Within ML-r²SCAN, the Fe₅Co₃ (211) surface (Im3̄m) is found to have a surface energy per unit area of 2.95 J/m2.